ZnₓCd₁₋ₓS (x = 0.5)/Si₁₋ₓGeₓ (x = 0.46875) interface grown on Si₀.₂₅Ge₀.₇₅(001) by ML-HSE06 with spin–orbit coupling (remark: this method failed a lab check) => valence-band offset (Zn₀.₅Cd₀.₅S minus Si₀.₅₃₁₂₅Ge₀.₄₆₈₇₅) -1.61 eV
amorphous Bi66As19Se15 by ML-r2SCAN+rVV10 (remark: a learned potential made the glass) => per-atom formation energy -0.03 eV/atom